Values estimated by a neural network for possibly hypothetical materials (not simulated directly):

| compound | functional | remark | n-type SBH [eV] |
|---|---|---|---|
| P63/mmc La(0001) on R3c BiFeO3(11-20) | ML-r²SCAN+rVV10 with HSE06 band edges | this method failed a lab check | 0.80 |